Machine-learning estimates, not calculations

When Fm-3m Co2MnSn(110) on Pbcn V2C(110) is calculated with ML-estimated r2SCAN+rVV10, the ideal work of separation is 4.3 J m-2.
We ran ML-estimated r2SCAN+rVV10 on CaBr₂(110) covered by CuGaS₂(101) and found that its ideal work of separation is 0.4 J m-2.